A fitted model's guesses for materials that may not exist:

- ordered ZnTe0.875S0.125 [F-43m]: ML-DFT (r2SCAN) effective mass of holes 0.51 m0
- monolayer HfSe2 on Al(111): ML-r2SCAN+rVV10 with HSE06 band edges (remark: this method failed a lab check) φBn 0.21 eV
- SnAgLiCl6 [P312]: ML-r2SCAN+rVV10 effective mass of holes 2.70 m0
- PtTe2 monolayer in contact with 1T-TaSe2: ML-r2SCAN+rVV10 with HSE06 band edges (remark: this method failed a lab check) φBn 0.79 eV
- SnCa5Ba2Sb3As3 [P2_1/m]: ML-r2SCAN+rVV10 estimated E_gap 0.40 eV
- Si0.49Te0.18Ge0.17Se0.16 glass: ML-r2SCAN+D3 (remark: a learned potential made the glass) energy of formation per atom -0.07 eV per atom
- magnesium strontium oxynitride glass (Mg0.74Sr0.26O0.83N0.113): ML-hybrid DFT (HSE06) (remark: a learned potential made the glass) estimated Eg including tail states 3.15 eV
- Ti4HfC5 [I4/m]: ML-DFT (r2SCAN) ρ(300 K) 12.7 micro-ohm cm
- β-Al0.25In0.25Ga1.5O3/β-Al0.75In0.5Ga0.75O3 on β-AlGaO3(010): an ML model of a dielectric-dependent hybrid + SOC (remark: this method failed a lab check) conduction band offset (β-Al0.75In0.5Ga0.75O3 relative to β-Al0.25In0.25Ga1.5O3) -0.08 eV
- WSSe monolayer (Se side down) in contact with IrTe2: ML-r2SCAN+rVV10 with HSE06 band edges (remark: this method failed a lab check) φBn 1.45 eV
- HfSe2 monolayer in contact with VS2: ML-r2SCAN+rVV10 with HSE06 band edges (remark: this method failed a lab check) φBn 0.77 eV
- Sr3In2P4 [P-62c]: ML-r2SCAN+rVV10 electron effective mass 0.191 m0